ML-HSE06 predicts that orthorhombic AgCsTe3U (#63) has a predicted Eg of 1.54 eV.

ML-r2SCAN+rVV10 predicts that Hf(0001) deposited on Al-terminated LiAlO2(101) (remark: this method failed a lab check) has an ideal work of separation (W_sep) of 2.44 J m⁻².